Estimated by a model fitted to DFT

## cubic CdF2(111)/orthorhombic InGaN2(010) [wurtzite (10-10)] interface
ML-predicted r2SCAN+rVV10 results
separation work: 1.2 J/m²

## rhombohedral Pd20Te7(01-12)/cubic ZrIr3(100) interface
ML-predicted r2SCAN+rVV10 results
separation work: 3.8 J/m²

## hexagonal Pt2B(0001)/zinc-blende ZnTe(110) interface
ML-predicted r2SCAN+rVV10 results
remark: this method failed a lab check: work of separation
separation work: 1.5 J/m²

## fcc Co(111)/tetragonal Cs2HgO2(001) interface
ML-predicted r2SCAN+rVV10 results
remark: this method failed a lab check: work of separation
separation work: 0.4 J/m²

## orthorhombic PdGe(011)/cubic NaBr(110) interface
ML-predicted r2SCAN+rVV10 results
remark: this method failed a lab check: work of separation
separation work: 0.4 J/m²

## RuAl(110) on KTaO3(110) (cubic perovskite structure)
ML-predicted r2SCAN+rVV10 results
remark: this method failed a lab check: a work of adhesion's change between two substrates
ideal work of separation (W_sep): 1 J/m²

## cubic Laves phase HfMo2(100)/perovskite CaSnO3(100) interface
ML-predicted r2SCAN+rVV10 results
remark: this method failed a lab check: work of separation
separation work: 3.5 J/m²

## D03 LaMg3(110)/orthorhombic Ti3B4(001) interface
ML-predicted r2SCAN+rVV10 results
separation work: 2.2 J/m²

## bcc Mo(100)/cubic CsF(100) interface
ML-predicted r2SCAN+rVV10 results
remark: this method failed a lab check: work of separation
separation work: 0.5 J/m²

## orthorhombic Nb2B3(010)/cubic LaMg(110) interface
ML-predicted r2SCAN+rVV10 results
separation work: 3.1 J/m²

## α-Pt2Si(100)/orthorhombic perovskite SrRuO3(010) interface
ML-predicted r2SCAN+rVV10 results
separation work: 2 J/m²

## fcc Au(110)/hexagonal LaGa2(10-12) interface
ML-predicted r2SCAN+rVV10 results
separation work: 2.9 J/m²

## Pm-3m TiRu(111) on Fd-3m Si(110)
ML-predicted r2SCAN+rVV10 results
remark: this method failed a lab check: work of separation
separation work: 4.5 J/m²

## P63/mmc Re(0001) on Pm-3m LaZn(100)
ML-predicted r2SCAN+rVV10 results
separation work: 3.4 J/m²

## orthorhombic V3B4(110)/cubic ZrC(100) interface
ML-predicted r2SCAN+rVV10 results
separation work: 3.2 J/m²

## cubic NbRuSb(110)/chalcopyrite CuInTe2(110) interface
ML-predicted r2SCAN+rVV10 results
separation work: 2 J/m²